# Machine-learning estimates for known or invented materials

When Ta2O5(100) covered by TiAl(101) is calculated with ML-r2SCAN+rVV10 (remark: this method failed a lab check), the work of separation is 1.9 J/m².

When Mo2C(111) covered by CuAu(101) is calculated with ML-r2SCAN+rVV10 (remark: this method failed a lab check), the work of separation is 2.9 J/m².

We ran ML-r2SCAN+rVV10 on RuO2(110) covered by CuZn(110) (remark: this method failed a lab check) and found that its work of separation is 2.0 J/m².

We ran ML-r2SCAN+rVV10 on Cu(001) on MoC(10−10) (tungsten carbide structure) (remark: this method failed a lab check) and found that its work of separation is 3.7 J/m².

We ran ML-r2SCAN+rVV10 on Ta2O5(100) covered by CuAu(101) (remark: this method failed a lab check) and found that its work of separation is 0.7 J/m².

We ran ML-r2SCAN+rVV10 on KTaO3(110) covered by Ga(010) (remark: this method failed a lab check) and found that its work of separation is 0.9 J/m².

When LiAlO2(100) covered by Pb(001) is calculated with ML-r2SCAN+rVV10 (remark: this method failed a lab check), the work of separation is 0.3 J/m².

When B2O3(01−11) covered by Al(111) is calculated with ML-r2SCAN+rVV10 (remark: this method failed a lab check), the work of separation is 0.2 J/m².

When CaWO4(001) covered by Ce(111) is calculated with ML-r2SCAN+rVV10 (remark: this method failed a lab check), the work of separation is 1.5 J/m².

We ran ML-r2SCAN+rVV10 on BeAl2O4(101) covered by Ir(001) (remark: this method failed a lab check) and found that its work of separation is 1.7 J/m².

When MoO2(100) covered by AgMg(110) is calculated with ML-r2SCAN+rVV10 (remark: this method failed a lab check), the work of separation is 1.6 J/m².

We ran ML-r2SCAN+rVV10 on W2C(101) covered by CuZn(110) (remark: this method failed a lab check) and found that its work of separation is 3.2 J/m².

When MoO3(100) covered by Ce(001) is calculated with ML-r2SCAN+rVV10 (remark: this method failed a lab check), the work of separation is 4.1 J/m².

When Mo-terminated MoB2(0001) covered by Cd(0001) is calculated with ML-r2SCAN+rVV10 (remark: this method failed a lab check), the work of separation is 2.8 J/m².

We ran ML-r2SCAN+rVV10 on VC(001) covered by CoAl(110) (remark: this method failed a lab check) and found that its work of separation is 2.7 J/m².

When β-silicon nitride-structured Si3N4(0001) covered by Cu(111) is calculated with ML-r2SCAN+rVV10 (remark: this method failed a lab check), the work of separation is 1.7 J/m².

We ran ML-r2SCAN+rVV10 on AlF3(11−20) covered by CuZn(110) (remark: this method failed a lab check) and found that its work of separation is 0.3 J/m².

When Al-terminated V2AlC(0001) covered by Cd(0001) is calculated with ML-r2SCAN+rVV10 (remark: this method failed a lab check), the work of separation is 1.5 J/m².

We ran ML-r2SCAN+rVV10 on V-terminated V2AlC(0001) covered by Cu3Au(111) (remark: this method failed a lab check) and found that its work of separation is 4.2 J/m².

When Ta2Si(101) covered by TiN(001) is calculated with ML-r2SCAN+rVV10 (remark: this method failed a lab check), the work of separation is 2.7 J/m².

We ran ML-r2SCAN+rVV10 on CaTiO3(100) covered by NiAl(110) (remark: this method failed a lab check) and found that its work of separation is 1.1 J/m².

We ran ML-r2SCAN+rVV10 on LaOBr(001) covered by Ag(111) (remark: this method failed a lab check) and found that its work of separation is 0.4 J/m².

We ran ML-r2SCAN+rVV10 on Ni(001) on MoSi-ended Mo3Si(001) (A15 structure) (remark: this method failed a lab check) and found that its work of separation is 4.5 J/m².

We ran ML-r2SCAN+rVV10 on ZnF2(110) covered by CoAl(110) (remark: this method failed a lab check) and found that its work of separation is 0.8 J/m².